# Values estimated by a neural network for known or invented materials (not calculations)

According to ML-r2SCAN, monoclinic CaZn(SO4)2 (space group C2/m) has a formation energy of -1.96 eV/atom. According to ML-HSE06, K5ScO6 (space group C2/m) has a predicted band gap of 4.01 eV. According to ML-LDA, orthorhombic LiCo2Ni5 (space group Fmm2) has a formation energy of 0.00 eV/atom. According to ML-r2SCAN with HSE06's shift, B–Zr–Si–O glass (21 at.% B, 8.1 at.% Zr, 7.7 at.% Si and 63.2 at.% O) (remark: a learned potential made the glass; this method failed a lab check) has a predicted Tauc gap of 5.91 eV.